Machine-learning estimates, not calculations

According to ML-r2SCAN+rVV10, a cubic SrS(100)/cubic SrZrO3(110) junction has a work of separation W_sep of 0.7 J/m2.

At the ML-r2SCAN+rVV10 level, a defect chalcopyrite ZnAl2Se4(100)/tetragonal BaTe2(101) junction shows a work of separation W_sep of 0.4 J/m2.

At the ML-r2SCAN+rVV10 level, a tetragonal Mo5Ge3(110)/hexagonal Re(0001) junction shows a work of separation W_sep of 4.9 J/m2.

At the ML-r2SCAN+rVV10 level, a trigonal HfSe2(0001)/rhombohedral Ba2PCl(10-14) junction shows a work of separation W_sep of 0.5 J/m2.

According to ML-r2SCAN+rVV10, a cubic Fe(100)/wurtzite-derived Zn2PN3(100) junction (remark: this method failed a lab check: work of separation) has a work of separation W_sep of 1.6 J/m2.

At the ML-r2SCAN+rVV10 level, a film of Ru(0001) on SrVO3(110) (remark: this method has passed no lab check, and failed one on pairs that react) shows a work of separation W_sep of 1.6 J/m2.

According to ML-r2SCAN+rVV10, a hexagonal ZrB2(10-11)/hexagonal Dy(0001) junction has a work of separation W_sep of 3.2 J/m2.

According to ML-r2SCAN+rVV10, P4/mbm Hf3Si2(110) on Cmm2 V2MoO8(010) (remark: this method failed a lab check: work of separation) has a work of separation W_sep of 4.7 J/m2.

According to ML-r2SCAN+rVV10, a film of Rh(111) on Al-terminated AlB2(0001) (remark: this method has passed no lab check, and failed one on pairs that react) has a work of separation W_sep of 5.1 J/m2.

According to ML-r2SCAN+rVV10, an orthorhombic Bi2O2S(011)/tetragonal SrS2(100) junction has a work of separation W_sep of 0.7 J/m2.

According to ML-r2SCAN+rVV10, P4/mmm FePt(100) on I4/mmm Sr2ZnN2(001) (remark: this method failed a lab check: work of separation) has a work of separation W_sep of 1.4 J/m2.

At the ML-r2SCAN+rVV10 level, a rhombohedral GaF3(10-14)/orthorhombic Pb3O4(100) junction shows a work of separation W_sep of 1 J/m2.

According to ML-r2SCAN+rVV10, a tetragonal K2MgH4(001)/rock-salt MgO(100) junction has a work of separation W_sep of 0.4 J/m2.

According to ML-r2SCAN+rVV10, a monoclinic CuAl(001)/cubic TiC(100) junction has a work of separation W_sep of 2.2 J/m2.

According to ML-r2SCAN+rVV10, a film of Ag(001) on anatase-structured TiO2(001) (remark: this method failed a lab check: a work of adhesion's change between two substrates) has a work of separation W_sep of 0.8 J/m2.

According to ML-r2SCAN+rVV10, a trigonal BiPO4(0001)/hexagonal MnTe(0001) junction has a work of separation W_sep of 0.8 J/m2.